Rough figures, taken from calculations and perturbed at random

Q: What does approximate DFT-HSE06 give for C on the O site next to Ta on the Hf site in m-HfO₂?
A: The E_bind (C(O)³⁺ + Ta(Hf)¹⁺ → (C(O)–Ta(Hf))⁴⁺, positive means attraction) is -0.68 eV.